Estimated by a model fitted to DFT

P-6m2 NbN(10-10) on C2/m Ni3Sn4(100); ML-predicted r²SCAN+rVV10; ideal work of separation: 2 J m-2